Surrogate-model predictions

We ran estimated HSE06 hybrid DFT on the Li_Hf-B_Zr associate in ordered Hf₀.₅Zr₀.₅O₂ (Pc, no. 7) (an ordered alloy) and found that its pairing energy ((B_Zr–Li_Hf)⁺ formed from B_Zr⁺ + Li_Hf⁰, energy released on pairing) is 1.63 eV.
When a pair made of vanadium at an interstitial site and N at an interstitial site in diamond cubic Si (Fd-3m, no. 227) is calculated with ML-HSE06 hybrid DFT (remark: shallow levels aren't counted), the E(+/0) - E_VBM is 0.7 eV.
We ran surrogate HSE06 hybrid DFT on the Oᵢ-Sc_Si associate in α-quartz SiO₂ (P3₂21, no. 154) and found that its pairing energy ((Sc_Si–Oᵢ)³⁻ formed from Sc_Si⁻ + Oᵢ²⁻, energy released on pairing) is -0.97 eV.
When v_Mo-mediated Zn_Mo diffusion in bcc Mo is calculated with ML-estimated r2SCAN meta-GGA, the migration barrier is 1.52 eV.
When Al on Zn's site next to Re on Zn's site in zinc-blende ZnSe (F-43m) is calculated with ML-predicted HSE06 hybrid DFT (remark: shallow levels aren't counted), the E(+/0) - E_VBM is 2 eV.
When diffusion of interstitial Mn in rutile TiO₂ (2+ charge state) is calculated with estimated HSE06 hybrid DFT, the migration barrier is 1.1 eV.
We ran estimated r2SCAN meta-GGA on diffusion of interstitial Ni in bixbyite In₂O₃ (1+ charge state) and found that its migration barrier is 0.67 eV.
When v_O-mediated I_O diffusion in polar orthorhombic HfO₂ (3+ charge state) is calculated with ML-r2SCAN meta-GGA, the migration barrier is 2.2 eV.
When the Hᵢ-Ge_Si associate in 3C-SiC is calculated with ML-estimated HSE06 hybrid DFT, the pairing energy ((Ge_Si–Hᵢ)⁺ formed from Ge_Si⁰ + Hᵢ⁺, energy released on pairing) is 0.13 eV.
When the Y_B-Si_B associate in BN (F-43m, no. 216) is calculated with ML-HSE06 hybrid DFT, the pairing energy ((Si_B–Y_B)⁻ formed from Si_B⁻ + Y_B⁰, energy released on pairing) is 0.97 eV.
We ran ML-estimated HSE06 hybrid DFT on the Liᵢ-Li_Ga associate in zinc blende GaAs (F-43m, no. 216) and found that its pairing energy ((Li_Ga–Liᵢ)⁻ formed from Li_Ga²⁻ + Liᵢ⁺, energy released on pairing) is 0.97 eV.
When the Cᵢ-Sr_Si associate in beta-Si₃N₄ is calculated with ML-HSE06 hybrid DFT (remark: shallow levels aren't counted), the E_CBM - E(2+/+) is 5.25 eV.
We ran ML-r2SCAN meta-GGA on Cr migration by the interstitial mechanism in ZnO (P63mc) (wurtzite, charge +2) and found that its migration barrier is 0.89 eV.
We ran ML-predicted HSE06 hybrid DFT on the Ge_Al-Ba_Al associate in alpha-Al₂O₃ and found that its pairing energy ((Ba_Al–Ge_Al)²⁺ formed from Ba_Al⁺ + Ge_Al⁺, energy released on pairing) is 0.23 eV.
When the v_Ga-Sc_Ga associate in cubic GaSb is calculated with estimated HSE06 hybrid DFT (remark: shallow levels aren't counted), the E(0/-) - E_VBM is 0.05 eV.
When the Crᵢ-Ti_In associate in zinc blende InP (F-43m, no. 216) is calculated with ML-predicted HSE06 hybrid DFT, the pairing energy (n-type limit, EF = Ec, energy released on pairing) is 0.43 eV.
When the W_Zn-Ta_Zn associate in ZnGaInO₄ (P2/m, no. 10) (an ordered alloy) is calculated with estimated HSE06 hybrid DFT (remark: shallow levels aren't counted), the E(6+/5+) - E_VBM is 1.56 eV.
When La on Mo's site next to interstitial C in 2H-MoS2 (P63/mmc) is calculated with surrogate HSE06 hybrid DFT, the pairing energy (p-type limit, EF = Ev, energy released on pairing) is 1.18 eV.
We ran ML-HSE06 hybrid DFT on S on O's site next to Zr on Mg's site in MgO (Fm-3m) and found that its pairing energy (neutral pair from neutral constituents, energy released on pairing) is 0.42 eV.
When the Feᵢ-Zn_Si associate in HfSiO₄ (I4₁/amd, no. 141) is calculated with ML-predicted HSE06 hybrid DFT (remark: shallow levels aren't counted), the E(3+/2+) - E_VBM is 0.49 eV.
When the Hᵢ-In_Zr associate in m-ZrO₂ is calculated with ML-predicted HSE06 hybrid DFT, the pairing energy ((In_Zr–Hᵢ)⁺ formed from In_Zr⁰ + Hᵢ⁺, energy released on pairing) is 0.25 eV.
When Cl on N's site next to Si on Al's site in wurtzite AlN (P63mc) is calculated with surrogate HSE06 hybrid DFT, the pairing energy ((Cl_N–Si_Al)⁺ formed from Cl_N⁰ + Si_Al⁺, energy released on pairing) is 1.24 eV.
We ran ML-r2SCAN meta-GGA on diffusion of interstitial Hf in diamond-cubic Ge (1+ charge state) and found that its migration barrier is 1.86 eV.
When the Sc_Cu-Ge_Cu associate in Cu₂O (Pn-3m, no. 224) is calculated with ML-HSE06 hybrid DFT (remark: shallow levels aren't counted), the E(+/0) - E_VBM is 1.68 eV.
We ran ML-estimated HSE06 hybrid DFT on the Fe_Ga-Al_Ga associate in β-Ga₂O₃ (C2/m, no. 12) (remark: shallow levels aren't counted) and found that its E(+/0) - E_VBM is 0.67 eV.
When diffusion of interstitial Ar in rhombohedral TaLiO₃ (neutral charge state) is calculated with ML-predicted HSE06 hybrid DFT, the migration barrier is 0.93 eV.
When Te on As's site next to interstitial Li in zinc-blende AlAs (F-43m) is calculated with ML-HSE06 hybrid DFT (remark: shallow levels aren't counted), the E_CBM - E(2+/0) is 0.15 eV.
We ran ML-predicted HSE06 hybrid DFT on the Nᵢ-Y_Ga associate in wurtzite GaN (remark: shallow levels aren't counted) and found that its E(+/0) - E_VBM is 1.71 eV.
When the S_O-P_O associate in rhombohedral AlLaO₃ (R-3c, no. 167) is calculated with ML-predicted HSE06 hybrid DFT, the pairing energy ((P_O–S_O)⁵⁺ formed from P_O³⁺ + S_O²⁺, energy released on pairing) is 1.2 eV.
We ran ML-HSE06 hybrid DFT on the S_Te-Mg_Zn associate in cubic ZnTe and found that its pairing energy (n-type limit, EF = Ec, energy released on pairing) is 0.33 eV.
We ran ML-r2SCAN meta-GGA on Li migration by the vacancy mechanism in CoSi2 (Fm-3m) (fluorite-type, on Si's site, paired with a vacancy of Si) and found that its migration barrier is 1.7 eV.
When the Sn_Ga-P_Ga associate in CuAu-I ordered In₀.₅Ga₀.₅As (P-4m2, no. 115) (an ordered alloy) is calculated with estimated HSE06 hybrid DFT, the pairing energy (neutral pair from neutral constituents, energy released on pairing) is 0.13 eV.